Properties predicted by machine learning for real and hypothetical materials.

With ML-HSE06 + spin-orbit coupling, we obtain for InAs0.5P0.5/GaAs0.5Sb0.5 on Zn0.625Cd0.375Se(001) (remark: this method failed a lab check) a barrier height for holes going from InAs₀.₅P₀.₅ to GaAs₀.₅Sb₀.₅ of -0.52 eV.
With ML-r²SCAN, we obtain for amorphous Hf89Mo11 oxide (remark: a learned potential made the glass) a static dielectric constant ε_0 of 18.7.
With ML-r2SCAN+U and HSE06, we obtain for MnGa₄O₇ (manganese gallium oxide) in Ia3̄d an ε_inf of 3.31.
With ML-r²SCAN, we obtain for a Hf₃Rh₅/GaAs (100) Schottky junction an interface energy per unit area of 0.92 J m⁻².